Q: What does ML-r2SCAN+rVV10 give for Y6TeS2 in P2/m?
A: The energy of the lowest-lying plasmon is 14.8 eV.

Q: What does ML-DFT (r2SCAN) give for Sr₂UN₃ in Fddd, No. 70 (at a temperature of 300 K)?
A: The lattice component of thermal diffusivity is 2.52 mm²/s.